{"compound": "Cr₅MgS₈", "space_group": "I4̄m2, #119", "system": "missing chromium atom (V_Cr), in the growth that favours it most", "method": "ML-r2SCAN+rVV10 with HSE06 band edges", "remark": "further charges may be stable", "formation energy with Fermi level in mid gap [eV]": 1.69}